# Neural-network predictions (not first-principles results)

At the ML-r2SCAN meta-GGA level, an amorphous SiO2/HfO2 stack with an oxide layer whose cations are 75% barium and 25% ytterbium (remark: a learned potential made the glass; this method failed a lab check; the HfO2 is largely crystalline) shows a threshold voltage shift ΔVth of -1.164 V. At the ML-r2SCAN with HSE06's shift level, amorphous Zr0.49Nb0.23Zn0.18La0.1O1.885 (remark: a learned potential made the glass; this method failed a lab check) shows a predicted Tauc optical gap of 4.50 eV. According to ML-r2SCAN meta-GGA, Ba2La3Si7 (P-62m) has a plasma frequency ωp of 2.22 eV. At the ML-HSE06 hybrid DFT level, CaYAlSiO6 (Pc) shows a static dielectric constant of 16.8. At the ML-r2SCAN+rVV10 with HSE06 band edges level, the YSi2(001) (I4_1/amd)/YTaO4(001) (P2/c) interface, coincidence cell 3 (remark: this method failed a lab check) shows a barrier height ΦBn of 1.02 eV. At the ML-r2SCAN+U and HSE06 level, Mn2TiO4 (P4322) shows a high-frequency relative permittivity of 4.55. At the ML-HSE06 hybrid DFT level, CsRaAs (P-1) shows a predicted electronic band gap of 0.91 eV. According to ML-r2SCAN meta-GGA, a Zn8Cu3NiAu6(102) slab (P2_1) has an E_vac − EF of 4.68 eV. At the ML-DD-r2SCANH with spin-orbit coupling level, Ag2Hg2SiSeS4 (P1) shows a predicted electronic band gap of 1.61 eV. According to ML-HSE06 hybrid DFT, La(N3)F2 (P2_1/m) has a high-frequency relative permittivity of 2.62. According to ML-r2SCAN meta-GGA, Cu2AuSi (Pnma) has a shear modulus of 37.0 GPa. According to ML-r2SCAN meta-GGA, BaCu2SiS4 (I222) has a ΔHf of -1.05 eV atom⁻¹. At the ML model of a dielectric-dependent hybrid + spin-orbit coupling level, NaTaO3/PbTi0.75Ge0.25O3 on AgNbO3(001) (remark: this method failed a lab check) shows a barrier height for electrons going from NaTaO3 to PbTi0.75Ge0.25O3 of -0.47 eV. At the ML-r2SCAN meta-GGA level, HfZn2PdRu2 (Pmm2) shows a shear modulus of 75 GPa. According to ML-r2SCAN meta-GGA, Tb2GaIr2Pt4 (P1) has a plasma frequency ωp of 2.74 eV. At the ML-r2SCAN+rVV10 level, Fm-3m Ca(110) on Fm-3m TiC(100) (remark: this method failed a lab check) shows a W_sep of 1.64 J m-2. At the ML-r2SCAN meta-GGA level, a dilute W solute in Rh (P63/mmc) shows a solution enthalpy referenced to the pure solute element of -1.14 eV. At the ML model of a dielectric-dependent hybrid + spin-orbit coupling level, a SrxPb1−xZrO3 (x = 0.5)/BaTiO3 heterostructure, strained to LaInO3 (001) (remark: this method failed a lab check) shows a barrier height for electrons going from Sr0.5Pb0.5ZrO3 to BaTiO3 of -1.81 eV. At the ML-r2SCAN+rVV10 level, K(110) on MoB2(01−12) (rhombohedral MoB2 structure) (remark: this method failed a lab check) shows a W_sep of 1.30 J m-2. According to ML-r2SCAN+rVV10, Tl2BeCl4 (P21/m) has a ΔHf of -1.48 eV atom⁻¹. At the ML-r2SCAN with HSE06 band edges level, Li substituting for Cd in Ag2CdGeS4 (C2/c) (under the most favorable growth conditions for the defect) (remark: further charges may be stable) shows a defect formation energy at mid-gap of 0.07 eV. According to ML-r2SCAN meta-GGA, Co alloyed with Tc (T = 600 K) has a ΔG_seg (bulk → GB) of -0.24 eV. At the ML-r2SCAN+rVV10 level, BiAl7Si16O42(O2)3 (P1) shows an effective hole mass of 11.7 m0. At the ML-r2SCAN+rVV10 level, Sr4P2O(001) (I4/mmm) covered by Mg3P2O8(011) (P2_1/c) (remark: this method failed a lab check) shows a W_sep of 0.73 J m-2.